Machine-learning estimates, not calculations

monoclinic HfO2, Fe_Hf-V_Hf pair | estimated HSE06 | binding energy with the Fermi level at the host's own trapped hole's level: -0.81 eV
α-quartz SiO2, complex of carbon in place of one silicon atom and lithium in place of one silicon atom | ML-predicted HSE06 | binding energy for all-neutral constituents: 1.6 eV
diamond cubic Si, Cl at an interstitial site directly beside substitutional Ag on the Si site | ML-estimated HSE06 | binding energy at E_F = the valence band's top: 0.71 eV
BN (F-43m), complex of magnesium in place of one boron atom and a Li_i interstitial | estimated HSE06 | binding energy (positive if they attract) (between neutral defects): 6.55 eV